Surrogate-model predictions

PtGe2(110)/RuAl(111) interface
functional: ML-estimated r2SCAN+rVV10
separation work: 4.2 J m-2

Cr3C2(100)/ScAl3(100) interface
functional: ML-estimated r2SCAN+rVV10
separation work: 4.02 J m-2

PdCoO2(01-15)/hexagonal CdS(0001)B interface
functional: ML-estimated r2SCAN+rVV10
remark: this method failed a lab check: work of separation
separation work: 1.68 J m-2

AlInAs2(100) [zincblende (110)]/InN(11-20) interface
functional: ML-estimated r2SCAN+rVV10
separation work: 1.59 J m-2

RbHoO2(0001)/Cu2O(111) interface
functional: ML-estimated r2SCAN+rVV10
separation work: 0.56 J m-2

Pm-3m PdCu3(100) on Cmmm Ta5B6(010)
functional: ML-estimated r2SCAN+rVV10
separation work: 5.05 J m-2

cubic TaN(100)/Ca2PI(10-14) interface
functional: ML-estimated r2SCAN+rVV10
remark: this method failed a lab check: work of separation
separation work: 0.76 J m-2

P6/mmm NbB2(0001) on Pnma Ru4Si3(001)
functional: ML-estimated r2SCAN+rVV10
separation work: 5.33 J m-2

R-3m Sb(0001) on Pm-3m HoTl(110)
functional: ML-estimated r2SCAN+rVV10
separation work: 1.13 J m-2

TiAl(101) on MgB-ended MgB2(10−14) (aluminium diboride structure)
functional: ML-estimated r2SCAN+rVV10
remark: this method has passed no lab check, and failed one on pairs that react
ideal work of separation (W_sep): 2.74 J m-2

I4/mmm Pa(110) on Fd-3m LiZn(100)
functional: ML-estimated r2SCAN+rVV10
separation work: 2.72 J m-2

IrO2(100)/cubic HfO2(111) interface
functional: ML-estimated r2SCAN+rVV10
remark: this method failed a lab check: work of separation
separation work: 2.7 J m-2

hexagonal ZnS(10-10) [4H polytype]/KAuO2(010) interface
functional: ML-estimated r2SCAN+rVV10
separation work: 0.26 J m-2

Ru(0001)/Ag2BaGeS4(001) interface
functional: ML-estimated r2SCAN+rVV10
remark: this method failed a lab check: work of separation
separation work: 1.99 J m-2

R-3m CaCN2(01-12) on P-3m1 Sm2O2S(0001)
functional: ML-estimated r2SCAN+rVV10
separation work: 0.81 J m-2

ScRh3(100)/Ir(110) interface
functional: ML-estimated r2SCAN+rVV10
separation work: 5 J m-2

C2/m Hf2Te(001) on R-3c Ba3W2O9(11-20)
functional: ML-estimated r2SCAN+rVV10
remark: this method failed a lab check: work of separation
separation work: 0.82 J m-2

CrO2(100)/ScSb(100) interface
functional: ML-estimated r2SCAN+rVV10
separation work: 1.78 J m-2

Au(001)/Sr-ended SrZrO3(010) stack
functional: ML-estimated r2SCAN+rVV10
remark: this method failed a lab check: a work of adhesion's change between two substrates
ideal work of separation (W_sep): 0.91 J m-2

BaF2(110)/BaMg2Bi2(0001) interface
functional: ML-estimated r2SCAN+rVV10
separation work: 0.79 J m-2

P-31m CdAs2O6(10-10) on P21/m TiS3(001)
functional: ML-estimated r2SCAN+rVV10
separation work: 0.3 J m-2

t-HfO2(101)/BaO2(110) interface
functional: ML-estimated r2SCAN+rVV10
separation work: 0.85 J m-2

Pd(001)/Li2SiO3(100) stack
functional: ML-estimated r2SCAN+rVV10
remark: this method failed a lab check: a work of adhesion's change between two substrates
ideal work of separation (W_sep): 0.67 J m-2

I41md TaP(103) on Pm-3n Nb3Au(110)
functional: ML-estimated r2SCAN+rVV10
separation work: 4.07 J m-2

F-43m InAs(110) on Pnma SrZnO2(001)
functional: ML-estimated r2SCAN+rVV10
separation work: 1.29 J m-2

Ba(110)/HfSi(111) stack
functional: ML-estimated r2SCAN+rVV10
remark: this method has passed no lab check, and failed one on pairs that react
ideal work of separation (W_sep): 1.59 J m-2

Ta2Te3(20-1)/Sr4As2O(001) interface
functional: ML-estimated r2SCAN+rVV10
remark: this method failed a lab check: work of separation
separation work: 0.63 J m-2

Pm-3m TiRe(100) on I4/mcm Mo5Si3(100)
functional: ML-estimated r2SCAN+rVV10
separation work: 5.76 J m-2

PdCu3(110)/KZnF3(110) interface
functional: ML-estimated r2SCAN+rVV10
remark: this method failed a lab check: work of separation
separation work: 0.65 J m-2

Th(100)/ScS(100) interface
functional: ML-estimated r2SCAN+rVV10
separation work: 1.82 J m-2

CaWO4(101)/SnO2(110) interface
functional: ML-estimated r2SCAN+rVV10
separation work: 0.62 J m-2

ZrGe2(010)/Ni3Sn4(001) interface
functional: ML-estimated r2SCAN+rVV10
separation work: 2.26 J m-2